Estimates for ideal, clean interfaces

[surrogate r2SCAN+rVV10] cubic LaRu2(111)/orthorhombic TlF(001) (remark: this method failed a lab check: work of separation): interfacial work of separation = 1.7 J/m²
[surrogate r2SCAN+rVV10] P6/mmm LaZn5(0001) on F-43m AgI(110) (remark: this method failed a lab check: work of separation): interfacial work of separation = 1 J/m²
[surrogate r2SCAN+rVV10] face-centered cubic Th(100)/orthorhombic CoB(210): interfacial work of separation = 3.8 J/m²
[surrogate r2SCAN+rVV10] Ru(0001) on C-terminated Ti3AlC(001) (antiperovskite structure) (remark: this method has passed no lab check, and failed one on pairs that react): interfacial work of separation = 4.5 J/m²
[surrogate r2SCAN+rVV10] hexagonal Re(10-10)/tetragonal NbTe4(110): interfacial work of separation = 2.2 J/m²
[surrogate r2SCAN+rVV10] 3C-Ag(100)/orthorhombic FeB(001): interfacial work of separation = 2.3 J/m²
[surrogate r2SCAN+rVV10] P4/mmm TaRu(110) on P213 FeSi(100) (remark: this method failed a lab check: work of separation): interfacial work of separation = 4.9 J/m²
[surrogate r2SCAN+rVV10] cubic TiW(110) [bcc (110)]/Fe2P-type Pd2Si(10-10): interfacial work of separation = 4.3 J/m²
[surrogate r2SCAN+rVV10] orthorhombic Pd2B(010)/3C-Ag(111): interfacial work of separation = 2.2 J/m²
[surrogate r2SCAN+rVV10] Ti(0001) on Ta2C(01−12) (anti-CdI2 structure) (remark: this method has passed no lab check, and failed one on pairs that react): interfacial work of separation = 4.4 J/m²
[surrogate r2SCAN+rVV10] B32 LiGa(111)/orthorhombic Cu2SnTe3(101): interfacial work of separation = 1.3 J/m²
[surrogate r2SCAN+rVV10] cubic LaPt2(110)/orthorhombic MoO3(100) (remark: this method failed a lab check: work of separation): interfacial work of separation = 2.8 J/m²
[surrogate r2SCAN+rVV10] tetragonal FePd(001)/orthorhombic La3TaO7(001) (remark: this method failed a lab check: work of separation): interfacial work of separation = 1.7 J/m²
[surrogate r2SCAN+rVV10] RuAl(110) on CaMoO4(112) (scheelite structure) (remark: this method failed a lab check: a work of adhesion's change between two substrates): interfacial work of separation = 0.9 J/m²
[surrogate r2SCAN+rVV10] hexagonal YGa2(11-20)/MgCu2-type YNi2(110): interfacial work of separation = 3 J/m²
[surrogate r2SCAN+rVV10] CrSi2-type TaGe2(10-10)/hexagonal Nb3S4(10-10): interfacial work of separation = 2.4 J/m²